Machine-learned estimates follow: all values approximate what the named method would give, and none is a calculation or measurement. Some random noise has been added.

The interface segregation energy that estimated r2SCAN assigns to an extra manganese atom between lattice sites in the interfacial region of Yb/Si (110) (remark: an idealized interface) is -1.57 eV.
The entry for the defect in Si made by adding palladium at an interstitial site to a vacancy whose nearest neighbours include two In records the estimated HSE06 interstitial trapping energy (energy before capture minus energy after, neutral charge states throughout) as 2.49 eV.
Estimated HSE06 | interstitial Nb next to interstitial Zn in zinc-blende SiGe (F-43m, an ordered alloy) | binding energy (positive if they attract) (between neutral defects) | 1.08 eV
Within the estimated HSE06 approximation, the complex binding energy (positive = bound) for neutral pair from neutral constituents for the O_i-Ni_i associate in diamond cubic silicon takes the value about 0.6 eV.
Note that the estimated HSE06 interstitial binding energy (relative to the existing neutral cluster and a distant neutral interstitial, positive if bound) for an extra hafnium atom between lattice sites added to a cluster of three Sn substituted next to a vacancy in silicon (Si) is 2.1 eV.
With estimated HSE06, the complex binding energy for neutral defects (isolated defects minus complex) for B on Si's site next to interstitial Ag in diamond cubic Si (Fd-3m) is about 1.18 eV.
Estimated pairing energy (neutral defects, positive means attraction) for a Sb atom occupying a Si lattice site complexed with a Sn atom occupying a Si lattice site in zinc-blende Si0.5Ge0.5 (F-43m, an ordered alloy) (estimated HSE06): about 0.2 eV.
The estimated r2SCAN functional places the impurity-modified work of separation for the Ir (111)/rutile-structured RuO<sub>2</sub> (101) boundary decorated with an amount of boron equivalent to 0.87 ML (remark: not checked against measurements) at about 3.84 J m-2.
As for the vacancy-centred N4V cluster in Ge with an interstitial platinum atom attached (remark: all defects neutral), the stepwise interstitial binding energy with estimated HSE06 comes out at 1.1 eV.
Property: dopant segregation energy (positive if the dopant prefers the semiconductor interior to every interface site); system: substitutional beryllium on the Si site at the interface of ErS on SiGe (110) (remark: an idealized interface); estimated r2SCAN value: -1.06 eV.
The short answer is that the estimated HSE06 pairing energy (neutral pair from neutral constituents, positive if bound) for Bi_Sb-O_Sb in GaSb-I is 0.4 eV.
Estimated HSE06 | the antimony–ruthenium complex (Sb<sub>Si</sub>–Ru<sub>Ge</sub>) in zinc-blende SiGe (an ordered alloy) | E<sub>b</sub> for neutral pair from neutral constituents (> 0 is attractive) | about 1.55 eV
In the estimated r2SCAN description of a single silver interstitial at the interface that Si (001) forms with Hf<sub>2</sub>La<sub>2</sub>O<sub>7</sub> (remark: an idealized interface; a learned potential made the glass), the energy of segregation (dopant at the optimal interface site minus dopant in the semiconductor) is about -1.58 eV.
